# Machine-learning estimates

Task: estimate the ML-HSE result for amorphous Ge–As–Te–S (36 at.% Ge, 6 at.% As, 21 at.% Te and 37 at.% S) (remark: a learned potential made the glass).
Answer: predicted band gap excluding tail states 1.8 eV

Q: What does ML-r2SCAN+rVV10 give for RaHgS2 (P63/mmc)?
A: The compression modulus is 31 GPa.

Task: estimate the ML-r2SCAN+rVV10 with HSE06 band edges result for a C atom occupying an As lattice site in LiBaAs (P-6m2, hexagonal) (Δμ at the growth limit of lowest defect ΔHf) (remark: further charges may be stable).
Answer: formation energy with the Fermi level at midgap 2.9 eV

Task: estimate the ML-r2SCAN+rVV10 result for amorphous Ti69Sc23Cu8 oxide (remark: a learned potential made the glass).
Answer: mass per unit volume 4.0 g cm⁻³

Q: What does ML-r²SCAN give for (Ta,Mo)Ox-inserted amorphous SiO2/HfO2 (inserted cations: 50% Ta, 50% Mo) (remark: a learned potential made the glass; this method failed a lab check; the HfO2 is largely crystalline)?
A: The shift in threshold voltage is -0.29 V.

Task: estimate the ML-HSE result for CaSe (Fm-3m).
Answer: electronic contribution to the dielectric constant 5.0

Task: estimate the ML-r2SCAN+rVV10 with HSE06 band edges result for Fm-3m SrF2(110) on P-3m1 MgI2(0001).
Answer: valence band offset Ev(SrF2) − Ev(MgI2) -2.1 eV

Task: estimate the ML-r2SCAN+rVV10 result for the baddeleyite-structured ZrO2(−111)–Al(111) interface (remark: this method failed a lab check).
Answer: interface separation energy 1.1 J/m²